Source of all values: a machine-learned model estimating the named method's output, not calculations or measurements. Some random noise has been added.

For the relaxed separation energy per unit area of the interface between Ba(110) and TaN-terminated Ta2N(10-11) (ε-Fe2N type) containing Si at a coverage of 1.75 ML (remark: not checked against measurements), estimated r²SCAN yields 1.57 J/m².
At the estimated r²SCAN level, the bulk-to-interface transfer energy (dopant energy at the best interface site minus that in the semiconductor) for the Ir2Si/Ge(111) heterointerface hosting a single Sn atom replacing Ge (remark: an idealized interface) is -0.40 eV.
Note on a silicon dopant on an arsenic site paired with the oxygen interstitial in GaAs: binding energy (positive if they attract) (between neutral defects) with estimated HSE06 is about 1.0 eV.
Estimated r²SCAN puts the interfacial work of separation for the Y(0001)/Ta2C(01-11) (anti-CdI2 type) stack with S at an areal density of 12.9 nm^-2 between the layers (remark: not checked against measurements) at about 1.8 J/m².
We consider the Ag(001)/SrO(001) (rock salt type) interface with C at 3/4 monolayer coverage (remark: not checked against measurements), for which the estimated r²SCAN film-substrate work of separation (including relaxation, with the impurity remaining on the surface where it is more stable) is 0.1 J/m².
For a system consisting of the interface between Cu(111) and AlF3(01-12) (rhombohedral trifluoride type) containing F at a coverage of 2/3 ML (remark: this method failed a lab check: a work of adhesion's change between two substrates), the estimated r2SCAN+rVV10 relaxed separation work is about 0.7 J/m².
Based on estimated r²SCAN, the relaxed work of separation for the Sn(100)/HfO2(001) (baddeleyite structure) boundary decorated with H at 1/4 monolayer coverage (remark: not checked against measurements) is estimated at about 0.3 J/m².
The estimated r²SCAN functional places the minimum segregation energy (interface minus semiconductor interior, at the most favourable site) for C at a site normally held by Si at the interface of Si(111) with an overlayer of Ir (remark: an idealized interface) at -1.1 eV.
